Properties predicted by machine learning for known or invented materials

Within ML-HSE06, SrLaPmO4 (Pc) (remark: 4f levels left out) is found to have a predicted band gap of 5.15 eV.